ML estimates for materials that may not exist (not first-principles results)

Q: What does an ML model of the study of a defect (r2SCAN, against HSE06's band edges) give for nitrogen in an interstitial position in Zn₂SiO₄ [Pbca, no. 61] (remark: further charges may be stable)?
A: The energy of formation of the defect with the Fermi energy at the gap centre, in the growth limit that favours it is 5.2 eV.

Q: What does ML-r2SCAN+rVV10 with HSE06 band edges give for fluorine at the tellurium position in Ag₂MgSiTe₄ [I4̄2m, no. 121] (in the growth limit that most favours this defect) (remark: further charges may be stable)?
A: The defect formation energy at mid-gap is 2.2 eV.